Output of a DFT surrogate for possibly hypothetical materials

We ran ML-HSE06 on substitutional La on the Ba site (La_Ba) in AlGaBaTe4 (space group P4/nbm) (remark: further charges may be stable) and found that its trap level E_t − E_v (+1/0) is 1.68 eV.
When Zr on Y's site in YTaO4 (space group Pnc2) is calculated with ML-HSE06 (remark: further charges may be stable), the trap level E_t − E_v (+1/0) is 4.84 eV.